ML estimates for real and hypothetical materials:

1. Zr3UN6 (Cmc21): ML-r²SCAN+SOC conduction-electron spin splitting 9.8 meV
2. Rb2La2ZrO6 (C2/m): ML-r²SCAN+SOC conduction-electron spin splitting 0.0 meV
3. Ba₂I₂ClF (P1, #1): ML-r²SCAN+SOC conduction-electron spin splitting 0.1 meV
4. Zr2Ge3H2C3O7 (P21): ML-r²SCAN+SOC conduction-electron spin splitting 0.2 meV
5. KCa(N₃)₃ (C2/c, #15): ML-r²SCAN+SOC conduction-electron spin splitting 0.0 meV
6. Cs₄KF₅ (cesium potassium fluoride) (I4/m, #87): ML-r²SCAN+SOC conduction-electron spin splitting 0.0 meV
7. SrB2C2 (P-62m): ML-r²SCAN+SOC conduction-electron spin splitting 0.0 meV
8. Ca2BaF6 (Immm): ML-r²SCAN+SOC conduction-electron spin splitting 0.0 meV
9. C5H16ClN2O4VPd (P-1): ML-r²SCAN+SOC conduction-electron spin splitting 0.0 meV
10. Na₂CeS₃ (sodium cerium sulfide) (C2/m, #12): ML-r²SCAN+SOC conduction-electron spin splitting 0.0 meV
11. MgZn₃S₄ (magnesium zinc sulfide) (Pmn2₁, #31): ML-r²SCAN+SOC conduction-electron spin splitting 0.0 meV
12. LiRa₂IO₆ (Fm-3m, #225): ML-r²SCAN+SOC conduction-electron spin splitting 0.0 meV